Estimates from a network trained on simulations for real and hypothetical materials.

Formula  Space group  System  Functional  Remark  Result
Ca2Pb3O8 (calcium lead oxide)  R-3m  -  ML-DFT-r2SCAN  -  clamped-ion permittivity ε∞ computed with the r2SCAN functional 4.33
F-43m CdTe(100) on Pnma YCuS2(100)  -  -  ML-r2SCAN+rVV10 with HSE06 band edges  -  valence band lineup (CdTe measured from YCuS2) 0.91 eV
intermetallic TiPd4Au5  P-1  -  ML-DFT-r2SCAN  -  shear elastic modulus 43.9 GPa
Sr2Bi2O5  C2  -  ML-r2SCAN+rVV10  -  estimated energy band gap 2.45 eV
RbMn2S4  P2/m  -  ML-r2SCAN+rVV10  -  bulk modulus 34.4 GPa
a-Al24.5Y16.3Sr4.5O32.8N21.9  -  -  ML-DFT-r2SCAN  a learned potential made the glass  ε(0) 14.1
Sc4Mn12N21 (scandium manganese nitride)  Cm  (101) slab  ML-DFT-PBEsol  -  γ_surf 1.41 J/m²
R-3m AgScO2(0001) on Pnma Ca2Si(001)  -  -  ML-r2SCAN+rVV10 with HSE06 band edges  -  valence band lineup (AgScO2 measured from Ca2Si) -2.54 eV
amorphous Al86Sb14 oxide  -  -  ML-r2SCAN+rVV10  a learned potential made the glass  Young's modulus of elasticity 158 GPa
aluminum antimonide (110)/bismuth interface  -  -  ML-DFT-r2SCAN  -  interfacial energy per unit area (γ_int) 0.53 J/m²
silicon carbide (110) (F-43m) contacted by pentatungsten trisilicide (110)  -  -  ML-r2SCAN+rVV10 with HSE06 band edges  this method failed a lab check  n-type SBH 0.55 eV
lead(001) on top of Al-terminated lithium aluminate (101)  -  -  ML-r2SCAN+rVV10  this method failed a lab check  work of separation W_sep 0.59 J/m²